Within ML-r2SCAN+rVV10, a film of Au (111) on Ta2O5 (110) (B-type pentoxide type) (remark: this method failed a lab check) is found to have a work of separation of 0.74 J/m².
Within ML-r2SCAN+rVV10, Rb3I2Cl (P-31m) (at 300 K) is found to have an isotopically pure lattice thermal conductivity of 0.63 W/(m K).
an AgAu2Co3O6(13-1) slab (C2/m, #12) was studied in ML-r2SCAN meta-GGA, where its ionization potential equals 4.97 eV.
Within ML-r2SCAN+rVV10, the NbFeTe4 bilayer (remark: this method failed a lab check) is found to have a work of separation of 0.365 J/m².
A single platinum impurity atom in Zr (zirconium) (P63/mmc, #194) was studied in ML-r2SCAN meta-GGA, where its heat of solution from its element equals -1.28 eV.
In0.3125Al0.6875N/GaN on Al0.1875Ga0.8125N(10−10) was studied in ML-HSE06 + spin-orbit coupling (remark: this method failed a lab check), where its hole barrier from the first layer into the second equals -0.05 eV.
an a-Ga0.5Sn0.5O1.07N0.46/4H-SiC stack was studied in ML-r2SCAN with hybrid band edges (remark: a learned potential made the glass; this method failed a lab check), where its electron barrier equals -1.55 eV.
Within ML-r2SCAN with HSE06 band edges, antisite Ca on the vanadium sublattice (Ca_V) in Ca10V6O25 (P-3, #147) (optimal growth conditions for forming the defect) (remark: further charges may be stable) is found to have a formation energy with Fermi level in mid gap of 4.48 eV.